IrNi₂Ru₃ [P4/mmm] was studied in ML-DFT (r2SCAN), where its imaginary part of the interband dielectric function at 1.5 eV equals 56.3.
Within ML-DFT (r2SCAN), HfFeAu₇ [Pca2₁] is found to have an imaginary part of the interband dielectric function at 1.5 eV of 27.2.
Sr2RhAu3Pt4 [P-4m2] was studied in ML-DFT (r2SCAN), where its imaginary part of the interband dielectric function at 1.5 eV equals 28.0.
Ag₆Te₂Se [C2/m] was studied in ML-r2SCAN+rVV10, where its imaginary part of the interband dielectric function at 1.5 eV equals 7.4.
Within ML-DFT (r2SCAN), In₃AuO [I4/mcm] is found to have an imaginary part of the interband dielectric function at 1.5 eV of 28.2.
Within ML-DFT (r2SCAN), LaNi₂Ir₃ [Cm] is found to have an imaginary part of the interband dielectric function at 1.5 eV of 42.5.
Hf₇Si₉GeAu₃ [Amm2] was studied in ML-DFT (r2SCAN), where its imaginary part of the interband dielectric function at 1.5 eV equals 26.8.
HoMgTh [P-62m] was studied in ML-DFT (r2SCAN), where its imaginary part of the interband dielectric function at 1.5 eV equals 34.5.
Within ML-DFT (r2SCAN), Ti6PtSb2 [P-62m] is found to have an imaginary part of the interband dielectric function at 1.5 eV of 31.3.
Within ML-DFT (r2SCAN), MgPdCuIn [F4̄3m] is found to have an imaginary part of the interband dielectric function at 1.5 eV of 0.89.
Ti₄CrSb₂ [I4/mcm] was studied in ML-DFT (r2SCAN), where its imaginary part of the interband dielectric function at 1.5 eV equals 27.9.
Pd₅ZnBi₂ [I4/mmm] was studied in ML-DFT (r2SCAN), where its imaginary part of the interband dielectric function at 1.5 eV equals 31.7.
La₆Ir₂SeCa₃ [C2/m] was studied in ML-r2SCAN+rVV10, where its imaginary part of the interband dielectric function at 1.5 eV equals 16.7.
Within ML-DFT (r2SCAN), Zr₄PN₂ [Cmcm] is found to have an imaginary part of the interband dielectric function at 1.5 eV of 27.9.
Y₉Si₄P₂S₃ [I4̄] was studied in ML-r2SCAN+rVV10, where its imaginary part of the interband dielectric function at 1.5 eV equals 10.8.
Ba₂Ga₃Sn₆ [P6̄2m] was studied in ML-DFT (r2SCAN), where its imaginary part of the interband dielectric function at 1.5 eV equals 31.7.
Y₇Sn₃C₂ [I4/mmm] was studied in ML-DFT (r2SCAN), where its imaginary part of the interband dielectric function at 1.5 eV equals 16.8.
Within ML-DFT (r2SCAN), ZrTa₂ [P6₃/mmc] is found to have an imaginary part of the interband dielectric function at 1.5 eV of 29.7.
Within ML-DFT (r2SCAN), BaCaAg2In2 [P-3m1] is found to have an imaginary part of the interband dielectric function at 1.5 eV of 19.7.
Sr₂Sc₆In₂Ni₇ [C2/c] was studied in ML-DFT (r2SCAN), where its imaginary part of the interband dielectric function at 1.5 eV equals 20.6.
Within ML-DFT (r2SCAN), Hf₃Al₆Cr₈Cu₃Ru₂ [P4/mmm] is found to have an imaginary part of the interband dielectric function at 1.5 eV of 27.3.
Within ML-DFT (r2SCAN), Nb₅VMo₄ [P4/mmm] is found to have an imaginary part of the interband dielectric function at 1.5 eV of 29.5.
Within ML-r2SCAN+rVV10, La5AuSe4 [I4/mmm] is found to have an imaginary part of the interband dielectric function at 1.5 eV of 8.4.
ZrAg₅IrCl₁₄ [P4/mmm] was studied in ML-r2SCAN+rVV10, where its imaginary part of the interband dielectric function at 1.5 eV equals 1.48.